Estimated by a model fitted to DFT

[estimated r2SCAN+rVV10] bcc Nb (100)/hexagonal Zr (10-10): work of separation = 4.02 J/m²
[estimated r2SCAN+rVV10] hexagonal Sc5Ge3 (0001)/cubic AlAs (111)A (remark: this method failed a lab check: work of separation): work of separation = 2.33 J/m²
[estimated r2SCAN+rVV10] trigonal Ti2O (10-10)/cubic TiC (100): work of separation = 4.39 J/m²
[estimated r2SCAN+rVV10] hexagonal AlB2 (10-11)/hexagonal SrPd5 (10-10): work of separation = 3.61 J/m²
[estimated r2SCAN+rVV10] Y (0001)/NbSi2 (0001) (remark: this method has passed no lab check, and failed one on pairs that react): work of separation = 3.21 J/m²
[estimated r2SCAN+rVV10] Cmcm YGe3(010) on I41/amd YSi2(103): work of separation = 1.95 J/m²
[estimated r2SCAN+rVV10] cubic YH2 (111)/orthorhombic Ca3GeO (011) (remark: this method failed a lab check: work of separation): work of separation = 1.54 J/m²
[estimated r2SCAN+rVV10] P63/mmc WB2(10-12) on Fm-3m CsF(100) (remark: this method failed a lab check: work of separation): work of separation = 0.71 J/m²